ML estimates for possibly hypothetical materials (not first-principles results).

| crystal | space group | theory | predicted energy gap [eV] |
|---|---|---|---|
| SrCaMnNbO6 | I-4m2 | ML-HSE06 | 1.91 |
| MgZnAl4O8 | R-3m | ML-GW (G0W0 from r²SCAN) | 7.53 |
| CdV₇Al₇PbAs₁₆ | C2, #5 | ML-HSE06 | 0.61 |
| C₂₀H₃₀Li₂N₂O₁₂ | P1̄, #2 | ML-HSE06 | 4.06 |